Machine-learning estimates, not calculations

{"compound": "Y2O3", "space_group": "Ia-3", "system": "S migration by the interstitial mechanism, bixbyite, charge -2", "method": "ML-r2SCAN", "long-range migration barrier [eV]": 1.73}
{"compound": "A-type La2O3", "system": "N atom occupying an O site beside Ag in place of one La atom", "method": "ML-estimated HSE06", "pair binding energy for a Fermi level at the conduction band's bottom [eV]": -0.09}
{"compound": "zinc-blende BAs", "system": "Si at a site normally held by B immediately neighbouring substitutional Zr on the B site", "method": "estimated HSE06", "charge-neutral pair binding energy [eV]": -0.18}
{"compound": "CaF2", "space_group": "Fm-3m", "system": "nitrogen replacing a fluorine atom next to phosphorus at a fluorine site", "method": "ML-predicted HSE06", "remark": "shallow levels aren't counted", "ε(+4/+3) referenced to the valence band edge [eV]": 2.63}
{"compound": "zinc-blende CdTe", "space_group": "F-43m", "system": "complex of Ag substituting for Cd and a Ti_Cd substitution", "method": "ML-predicted HSE06", "equilibrium binding energy at mid-gap [eV]": 0.57}
{"compound": "monoclinic ZrO2", "space_group": "P21/c", "system": "nearest-neighbor pair of Re on the Zr site and Lu substituting for Zr", "method": "ML-predicted HSE06", "remark": "shallow levels aren't counted", "+2/+1 thermodynamic level below the CBM [eV]": 2.87}
{"compound": "4H-SiC", "system": "K on Si's site next to interstitial F", "method": "estimated HSE06", "binding energy of the pair in charge state -2 [eV]": 1.27}
{"compound": "rutile GeO2", "space_group": "P42/mnm", "system": "copper substituting for germanium next to a hydrogen atom at an interstitial site", "method": "ML-predicted HSE06", "stabilization energy of the pair in Cu_Ge(0) + H_i(+1) → Cu_Ge–H_i(+1) [eV]": 0.72}
{"compound": "Si2N2O", "space_group": "Cmc21", "system": "La_Si-Sc_Si pair", "method": "ML-HSE06", "binding energy for E_F pinned at the valence band's top [eV]": 0.83}
{"compound": "β-Ga2O3", "space_group": "C2/m", "system": "complex of Se in place of one O atom and interstitial Ga", "method": "surrogate HSE06", "remark": "shallow levels aren't counted", "+3/+1 level relative to the VBM [eV]": 3.58}
{"compound": "ZrSiO4", "space_group": "I41/amd", "system": "interstitial Fe directly beside P on the Si sublattice", "method": "estimated HSE06", "remark": "shallow levels aren't counted", "transition level above valence band (-2/-3) [eV]": 6.19}
{"compound": "monoclinic HfO2", "space_group": "P21/c", "system": "B_Hf-H_i pair", "method": "estimated HSE06", "complex binding energy, B_Hf(-1) + H_i(-1) → B_Hf–H_i(-2) [eV]": 1.16}
{"compound": "θ-Al2O3", "system": "Se_O bound to a nearest-neighbour O vacancy in charge state -2", "method": "estimated r2SCAN", "hopping barrier for long-range diffusion [eV]": 4.53}
{"compound": "silicon", "system": "complex of Se at a Si site and a Mn atom at an interstitial site", "method": "ML-HSE06", "Fermi-level-dependent binding energy at mid-gap [eV]": 0.81}
{"compound": "zinc-blende GaAs", "space_group": "F-43m", "system": "As_Ga-Nb_Ga pair", "method": "surrogate HSE06", "remark": "shallow levels aren't counted", "location of ε(+2/+1) above the valence band edge [eV]": 0.56}
{"compound": "zinc-blende ZnTe", "system": "Cl_i interstitial next to a Na atom at an interstitial site", "method": "ML-estimated HSE06", "binding energy (attraction positive) for Cl_i(-1) + Na_i(+1) → Cl_i–Na_i(0) [eV]": 0.56}
{"compound": "2H-MoS2", "system": "complex of carbon replacing a sulfur atom and substitutional indium on the molybdenum sublattice", "method": "ML-predicted HSE06", "binding energy (Fermi level at mid-gap) [eV]": 0.28}
{"compound": "diamond (C)", "system": "single Lu atom replacing C immediately neighbouring O at a site normally held by C", "method": "estimated HSE06", "binding energy (positive if they attract) (Lu_C(-1) + O_C(-1) → Lu_C–O_C(-2)) [eV]": 4.09}
{"compound": "CuAu-I ordered InGaAs2", "space_group": "P-4m2", "system": "Cu_In-Zr_Ga complex, an ordered alloy", "method": "ML-HSE06", "energy released by the reaction Cu_In(-2) + Zr_Ga(+1) → Cu_In–Zr_Ga(-1) [eV]": 0.59}
{"compound": "wurtzite GaN", "space_group": "P63mc", "system": "Fe on Ga's site next to interstitial Ga", "method": "ML-predicted HSE06", "binding energy with pair and constituents neutral [eV]": 2.39}
{"compound": "HfZrO4", "space_group": "Pc", "system": "Cu_Zr substitution next to an extra, interstitial O atom, an ordered alloy", "method": "estimated HSE06", "binding energy (positive if they attract) (Cu_Zr(-1) + O_i(+2) → Cu_Zr–O_i(+1)) [eV]": 1.72}
{"compound": "zinc-blende AlAs", "system": "W_int with charge +1", "method": "ML-predicted r2SCAN", "migration barrier [eV]": 1.36}
{"compound": "GaSb-I", "system": "Si replacing a Sb atom beside a Ge_Ga substitution", "method": "ML-estimated HSE06", "complex binding energy with E_F at mid-gap [eV]": 0.34}
{"compound": "Cu2O", "space_group": "Pn-3m", "system": "vacancy of Cu next to interstitial Ni", "method": "ML-predicted HSE06", "complex binding energy for total charge 0 [eV]": 2.03}
{"compound": "beta-Si3N4", "space_group": "P63/m", "system": "first-neighbour pair formed by one Zn atom in place of a host Si atom and In substituting for Si", "method": "ML-HSE06", "binding energy (attraction positive) for In_Si(+1) + Zn_Si(0) → In_Si–Zn_Si(+1) [eV]": 0.55}
{"compound": "TiO2", "system": "+3 state of Ru in interstitial configuration, rutile", "method": "ML-r2SCAN", "migration barrier [eV]": 2.11}
{"compound": "germanium", "system": "Si on the Ge sublattice immediately neighbouring the Na-on-Ge substitution", "method": "surrogate HSE06", "remark": "shallow levels aren't counted", "transition level above valence band (+1/0) [eV]": 0.02}
{"compound": "tetragonal SrTiO3", "system": "Al on Ti's site next to Fe on Sr's site", "method": "ML-estimated HSE06", "remark": "shallow levels aren't counted", "transition level for +1/0 relative to the VBM [eV]": 0.53}
{"compound": "tetragonal rutile SnO2", "system": "S substituting for O beside a Ga atom occupying a Sn site", "method": "ML-HSE06", "energy lowering upon pairing, Ga_Sn(-1) + S_O(0) → Ga_Sn–S_O(-1) [eV]": 0.49}
{"compound": "fcc Al", "system": "Ga(Al) diffusing via V(Al)", "method": "ML-predicted r2SCAN", "migration barrier [eV]": 0.82}
{"compound": "YF3", "system": "S(F) diffusing via V(F) [0], orthorhombic", "method": "estimated r2SCAN", "kinetic barrier to long-range diffusion [eV]": 1.19}
{"compound": "GaP", "system": "interstitial Ta with charge +4, zinc-blende", "method": "ML-predicted HSE06", "diffusion barrier [eV]": 2.14}